Machine-learning estimates for known or invented materials (not calculations).

Q: What does ML-r²SCAN+rVV10 give for GaSn3GeTe5 (R3m, rhombohedral)?
A: The K0 is 40 GPa.

Task: estimate the ML model of a learned potential result for amorphous Sr63Al31Ta6 oxynitride with 20% N.
Answer: mass per unit volume 4.3 g/cm³

Q: What does ML-r²SCAN+rVV10 give for a WGeSe2S2(100) slab (Pmma, orthorhombic)?
A: The VBM depth below vacuum is 5.4 eV.

Task: estimate the ML-r²SCAN result for glassy silicon strontium oxynitride (Si0.52Sr0.48O0.776N0.496) (remark: a learned potential made the glass).
Answer: estimated Eg including tail states 2.8 eV

Task: estimate the ML-r²SCAN result for Sc2MgIr3 (Imm2, orthorhombic).
Answer: ωp 5.3 eV

Q: What does ML-RPBE give for an Y6BiP4S2(130) slab (Cmcm, orthorhombic)?
A: The Ead of O using RPBE is -0.7 eV.

Task: estimate the ML-r²SCAN+rVV10 with HSE06 band edges result for the Cd (10-10)–monolayer phosphorene interface (remark: this method failed a lab check).
Answer: barrier height ΦBn 0.3 eV

Q: What does ML-DD-RSH-CAM give for Ce on Mg's site in BaMgAsF (P4/nmm) (remark: further charges may be stable)?
A: The (+/0) level relative to the valence band maximum is 2.2 eV.